We used a machine-learned model to estimate what the named method would give for every value below; these are not calculations or measurements. Some random noise has been added.

The estimated hybrid DFT (HSE06) prediction for the pairing energy (positive = bound) for neutral defects of the (Zr_i–Cr_Ge) defect complex in α-germanium is 2.2 eV.
Estimated bulk-to-interface segregation energy for an interstitial zirconium atom at the interface between ZrGe and SiGe(001) (remark: an idealized interface) (estimated DFT (r2SCAN)): about -3.12 eV.
For a vacancy of Ga next to P on Ga's site in zinc-blende GaAs (F-43m), the E$_{b}$ (neutral defects, energy released on pairing) at the estimated hybrid DFT (HSE06) level of theory is 2.4 eV.
Note that the estimated DFT (r2SCAN) dopant segregation energy (best interface site relative to the semiconductor interior, negative if the interface is preferred) for magnesium at a site normally held by Si at the plane of contact between PdH and Si(111) (remark: an idealized interface) is -3.5 eV.
This section concerns a single fluorine interstitial at the Si(001) face beneath a layer of a-Sc0.9Al0.1O1.5 (remark: an idealized interface; a learned potential made the glass), whose segregation energy (dopant energy at the best interface site minus that inside the semiconductor) in estimated DFT (r2SCAN) is -2.3 eV.
Using estimated hybrid DFT (HSE06), we find that the pairing energy (neutral pair from neutral constituents, isolated defects minus complex) for the Cu_{Ge}–C_{Si} complex in zinc-blende SiGe (an ordered alloy) is 0.0 eV.
As for Er3Si5 (AlB2 type with ordered vacancies) on Ge(110) with a single selenium atom replacing Ge at the interface (remark: an idealized interface), the best-site segregation energy with estimated DFT (r2SCAN) comes out at about -3.7 eV.
For the relaxed adhesion energy (work per area to split the interface, minimized over which surface keeps the impurity) of Cu(001) in contact with NiSi(011) (MnP structure) across an interface containing boron at a dose of 1.1e15 cm^-2 (remark: this method has passed no lab check, and failed one on pairs that react), estimated r2SCAN+rVV10 yields 2.9 J m-2.
This section concerns the Al–Mo complex (Al_Cu–Mo_i) in Cu2O (Pn-3m), whose binding energy of the complex (energy released on pairing) for neutral pair from neutral constituents in estimated hybrid DFT (HSE06) is 1.66 eV.
Estimated binding energy Eb (positive means attraction) for neutral defects for Se on Ge's site next to Zr on Ge's site in zinc-blende SiGe (F-43m, an ordered alloy) (estimated hybrid DFT (HSE06)): 1.23 eV.
For a system consisting of B on Ge's site next to interstitial Zn in zinc-blende SiGe (F-43m, an ordered alloy), the estimated hybrid DFT (HSE06) binding energy (positive if they attract) (between neutral defects) is 1.34 eV.
Modelling the interface between NiAl(110) and Ni2Si(210) (Co2Si structure) containing titanium at an areal density of 9.7 nm^-2 (remark: this method has passed no lab check, and failed one on pairs that react) with estimated r2SCAN+rVV10, one finds that the relaxed work of separation is 4.01 J m-2.
